Formula	Theory	Remark	Work of separation W_sep [J/m^2]
cubic ZrN(100)/anti-K2NiF4-type Ca4P2O(001) interface	ML-r2SCAN+rVV10	this method failed a lab check	0.86
cubic TaC(100)/tetragonal CdZnTe2(100) [zincblende (110)] interface	ML-r2SCAN+rVV10	this method failed a lab check	0.61
trigonal BaMg2Sb2(0001)/orthorhombic PtGe2(101) interface	ML-r2SCAN+rVV10	this method failed a lab check	1.36
monoclinic Ba2Bi2O5(100)/cubic SrSe(100) interface	ML-r2SCAN+rVV10	this method failed a lab check	0.53
Pm-3m MgPd(110) on Ia-3 In2O3(100)	ML-r2SCAN+rVV10	this method failed a lab check	2.21
Pm-3m AuZn(110) on Fm-3m SrO(100)	ML-r2SCAN+rVV10	this method failed a lab check	0.92
hexagonal YCuO2(11-22)/cubic InP(110) interface	ML-r2SCAN+rVV10	this method failed a lab check	1.14
Cu3Au-type HfIr3(100)/α-Li2O(111) interface	ML-r2SCAN+rVV10	this method failed a lab check	1.16
orthorhombic RuB2(110)/cubic LaSe(100) interface	ML-r2SCAN+rVV10	this method failed a lab check	2.12
monoclinic NbTe2(20-1)/L12 ScRh3(111) interface	ML-r2SCAN+rVV10	this method failed a lab check	1.90
Cmc21 MoP2(021) on P42/mnm Ti2N(210)	ML-r2SCAN+rVV10	this method failed a lab check	3.69
orthorhombic K2Se3(100)/cubic LaSn3(100) interface	ML-r2SCAN+rVV10	this method failed a lab check	1.21
tetragonal NbAs(101)/monoclinic B4C(010) interface	ML-r2SCAN+rVV10	this method failed a lab check	3.11
tetragonal CrO2(110)/orthorhombic RuSb2(110) interface, lattice match 2	ML-r2SCAN+rVV10	this method failed a lab check	1.49
monoclinic Ga2O3(100)/cubic SrTiO3(100) interface	ML-r2SCAN+rVV10	this method failed a lab check	1.75
Im-3m Na(110) on I-42d ZnSiAs2(101)	ML-r2SCAN+rVV10	this method failed a lab check	1.03